Properties predicted by machine learning for known or invented materials:

rhombohedral BaSr₂Mg₂In₂(10-14) slab [R-3m, No. 166] | ML-r2SCAN meta-GGA | work function 2.84 eV
tetragonal Hf₅Si₂PdC₂ [P42₁2, No. 90] | ML-r2SCAN meta-GGA | plasma energy ħω_p (r2SCAN) 2.27 eV
amorphous 58.5In₂O₃-30.5ZnO-11Ta₂O₅ (mol%) | ML-r²SCAN with HSE06's shift (remark: a learned potential made the glass; this method failed a lab check) | estimated Tauc band gap 2.65 eV
monoclinic B₂H₈N₂ [P2₁/c, No. 14] | ML-r²SCAN+rVV10 | ΔHf -0.31 eV/atom
rhombohedral Lu₃ScS₆ [R3, No. 146], neutral vacant lutetium site, in the lutetium-rich limit | ML-r²SCAN+rVV10 | formation enthalpy 9.24 eV
film of hexagonal GaN(10-10) on LiTa₃O₈(010) | ML-r²SCAN+rVV10 (remark: this method failed a lab check) | ideal work of separation (W_sep) 1.65 J m⁻²
amorphous 59In₂O₃·41Ga₂O₃ | ML-r2SCAN meta-GGA (remark: a learned potential made the glass) | ε(0) 14.4
MgGa₂ deposited on Si(001), with Bi segregated at the interface | ML-r2SCAN meta-GGA | interface energy E_int 0.86 J m⁻²